Estimates for ideal, clean interfaces

- antiperovskite Ti3AlN (110)/fcc Ag (100) interface: ML-r2SCAN+rVV10 work of separation W_sep 3.1 J m⁻²
- fcc Pt (100)/tetragonal XeIF7 (001) interface: ML-r2SCAN+rVV10 (remark: this method failed a lab check: work of separation) work of separation W_sep 0.3 J m⁻²
- WO2 (100) (tugarinovite structure) covered by CuZn (110): ML-r2SCAN+rVV10 (remark: this method has passed no lab check, and failed one on pairs that react) work of separation W_sep 1.4 J m⁻²
- B2 YAg (110)/antifluorite Na2Te (110) interface: ML-r2SCAN+rVV10 (remark: this method failed a lab check: work of separation) work of separation W_sep 1.1 J m⁻²
- hexagonal Ru7B3 (10-10)/rock-salt HoN (100) interface: ML-r2SCAN+rVV10 (remark: this method failed a lab check: work of separation) work of separation W_sep 3 J m⁻²
- cubic TiN (100)/trigonal Te (10-10) interface: ML-r2SCAN+rVV10 (remark: this method failed a lab check: work of separation) work of separation W_sep 0.7 J m⁻²
- tetragonal AgTcO4 (001)/rhombohedral Ga2O3 (01-12) interface: ML-r2SCAN+rVV10 work of separation W_sep 1.3 J m⁻²
- cubic TbHg (110)/rhombohedral Sr2NBr (10-11) interface: ML-r2SCAN+rVV10 (remark: this method failed a lab check: work of separation) work of separation W_sep 1 J m⁻²
- cubic TiN (100)/orthorhombic Sr3Sn2O7 (100) interface: ML-r2SCAN+rVV10 (remark: this method failed a lab check: work of separation) work of separation W_sep 1.1 J m⁻²
- Fm-3m SrF2(111) on Fm-3m Tl2PtCl6(111): ML-r2SCAN+rVV10 work of separation W_sep 0.3 J m⁻²
- cubic GaAs (111)B/cubic PbTe (111) interface: ML-r2SCAN+rVV10 work of separation W_sep 0.8 J m⁻²
- TiSi (110) (FeB structure) covered by Cu3Au (111): ML-r2SCAN+rVV10 (remark: this method has passed no lab check, and failed one on pairs that react) work of separation W_sep 2.8 J m⁻²
- rhombohedral KYS2 (0001)/orthorhombic Cs2P3 (001) interface: ML-r2SCAN+rVV10 work of separation W_sep 0.6 J m⁻²
- P6222 TaGe2(10-11) on P-6m2 ZrTe(10-10): ML-r2SCAN+rVV10 work of separation W_sep 1 J m⁻²
- cubic ZrRu (110)/cubic FeRh (110) interface: ML-r2SCAN+rVV10 work of separation W_sep 3.9 J m⁻²
- cubic NiAl (110)/cubic CdS (100) interface: ML-r2SCAN+rVV10 (remark: this method failed a lab check: work of separation) work of separation W_sep 1.6 J m⁻²
- B20 PdGa (100)/tetragonal HfO2 (001) interface: ML-r2SCAN+rVV10 (remark: this method failed a lab check: work of separation) work of separation W_sep 1 J m⁻²
- Pm-3m FeNi3(110) on C2/c LaNbO4(110): ML-r2SCAN+rVV10 (remark: this method failed a lab check: work of separation) work of separation W_sep 1.2 J m⁻²
- TaN (10-10) [P-62m]/tetragonal BiOCl (001) interface: ML-r2SCAN+rVV10 (remark: this method failed a lab check: work of separation) work of separation W_sep 0.9 J m⁻²
- L21 Co2FeAl (100)/cubic Ge (100) interface: ML-r2SCAN+rVV10 (remark: this method failed a lab check: work of separation) work of separation W_sep 3.9 J m⁻²
- orthorhombic CaTiO3 (010)/tetragonal HfO2 (100) interface: ML-r2SCAN+rVV10 work of separation W_sep 1.9 J m⁻²
- Be(0001) on Li3PO4(010) (lithiophosphate structure): ML-r2SCAN+rVV10 (remark: this method failed a lab check: a work of adhesion's change between two substrates) work of separation W_sep 0.7 J m⁻²
- cubic Fe3O4 (111)/tetragonal Ba2ZrO4 (001) interface: ML-r2SCAN+rVV10 (remark: this method failed a lab check: work of separation) work of separation W_sep 1.3 J m⁻²
- P63/mmc V2GaC(0001) on P63/mcm Hf5Si3(0001): ML-r2SCAN+rVV10 work of separation W_sep 4.6 J m⁻²
- D03 Fe3Al (110)/rhombohedral KHoS2 (10-14) interface: ML-r2SCAN+rVV10 (remark: this method failed a lab check: work of separation) work of separation W_sep 1.4 J m⁻²
- Ag(111) on ZrO2(100) (polar orthorhombic hafnia structure): ML-r2SCAN+rVV10 (remark: this method failed a lab check: a work of adhesion's change between two substrates) work of separation W_sep 0.7 J m⁻²
- fcc Au (110)/cubic BaNbO3 (100) interface: ML-r2SCAN+rVV10 work of separation W_sep 1.8 J m⁻²
- body-centered tetragonal In (110)/orthorhombic Ag2GeS3 (110) interface: ML-r2SCAN+rVV10 (remark: this method failed a lab check: work of separation) work of separation W_sep 0.9 J m⁻²
- orthorhombic Y3Ge5 (010)/CrB-type TaB (111) interface: ML-r2SCAN+rVV10 work of separation W_sep 2.7 J m⁻²
- PtSi (210) (MnP structure) covered by La (111): ML-r2SCAN+rVV10 (remark: this method has passed no lab check, and failed one on pairs that react) work of separation W_sep 3.1 J m⁻²
- monoclinic Pt6Si5 (001)/rhombohedral RbDyO2 (0001) interface: ML-r2SCAN+rVV10 (remark: this method failed a lab check: work of separation) work of separation W_sep 0.7 J m⁻²
- cubic ScAl3 (110)/cubic LaP (100) interface: ML-r2SCAN+rVV10 (remark: this method failed a lab check: work of separation) work of separation W_sep 1.3 J m⁻²